Machine-learning estimates, not calculations

At the ML-HSE06 level, the Ag-Al pair (Ag_Hf–Al_Hf) in m-hafnium oxide (remark: shallow levels aren't counted) shows a transition level above valence band (-2/-3) of 2.26 eV.
At the ML-estimated HSE06 level, the Br-Li pair (Br_Si–Liᵢ) in 4H-silicon carbide (No. 186) (remark: shallow levels aren't counted) shows a transition level above valence band (+3/+2) of 0.38 eV.